Surrogate-model predictions

* baddeleyite-type HfO2, pair made of a Hf self-interstitial and substitutional Zr on the Hf site: ML-hybrid DFT (HSE06) E_bind (Zr_Hf^{0} + Hf_i^{2-} -> (Zr_Hf-Hf_i)^{2-}, > 0 is attractive) 0.65 eV